Estimated by a model fitted to DFT

θ-Al2O3, Ta interstitial in the +5 charge state
functional: ML-r2SCAN
migration energy: 2.33 eV

anatase (TiO2), nearest-neighbor pair of substitutional Te on the O sublattice and a Hf_Ti substitution
functional: surrogate HSE06
binding energy (Fermi level at mid-gap): -0.04 eV

Ni, Ni-site Ru with an adjacent Ni vacancy, fcc
functional: ML-r2SCAN
migration barrier: 1.44 eV

bixbyite Sc2O3, single H interstitial and one C atom in place of a host O atom side by side
functional: ML-estimated HSE06
remark: shallow levels aren't counted
ε(+1/-1) referenced to the valence band edge: 2.97 eV

zinc-blende GaAs, single As atom replacing Ga next to substitutional Ag on the Ga site
functional: ML-HSE06
binding energy (Fermi level at the conduction band's bottom): 0.18 eV

Si, +2 state of As_Si–V_Si pair, diamond-cubic
functional: ML-predicted r2SCAN
energy barrier for diffusion (excluding formation): 1.62 eV

crystalline InGaZnO4, with Ga and Zn ordered in rows, Nb on the Zn site paired with Sn replacing an In atom
functional: ML-estimated HSE06
fixed-charge binding energy for Nb_Zn(+1) + Sn_In(+1) → Nb_Zn–Sn_In(+2): -0.28 eV

zinc-blende ZnS in F-43m, N_S substitutional defect paired with the Y-on-Zn substitution at nearest-neighbour distance
functional: surrogate HSE06
pair binding energy for a Fermi level at the conduction band's bottom: 0.67 eV